Machine-learning estimates for possibly hypothetical materials (not calculations):

Ag5LuBa2S6 (space group P1); ML-r2SCAN+rVV10; lattice contribution to the thermal conductivity at 300 K (directional average, single isotope per element, r2SCAN + BTE): 0.53 W m⁻¹ K⁻¹
scheelite-structured BaWO4 (101) covered by Cu (001); ML-r2SCAN+rVV10 with HSE06 band edges; Ec − EF at the interface: 2.44 eV